ML-r2SCAN+U gives Ba3Sr6Mn5Co2O21 (P21/m) an estimated band gap of 1.28 eV.
ML-r2SCAN gives RhSr₂Si₃ (Fmmm, #69) an estimated band gap of 0.00 eV.